According to ML-r²SCAN on a learned potential's paths, Mn_i migration in monoclinic Ti2Ta2Mn3 [C2/m, No. 12] (path: the easiest) has a migration energy ΔE_m of 0.47 eV.
According to ML-HSE06 on a learned potential's paths, Sc_i migration in monoclinic Sc3InSe6 [P2, No. 3] (ion charge: 1, path: the easiest) has a migration energy ΔE_m of 1.78 eV.
According to ML-r²SCAN on a learned potential's paths, oxygen diffusion via vacancies in monoclinic MgZn(SO4)2 [P2_1/c, No. 14] (ion charge: -2, path: the easiest) has a migration energy ΔE_m of 0.85 eV.
At the ML-r²SCAN+U on a learned potential's paths level, Se migration by the vacancy mechanism in GdMgSe3 [Pnma] (path: the easiest) shows a migration energy ΔE_m of 0.61 eV.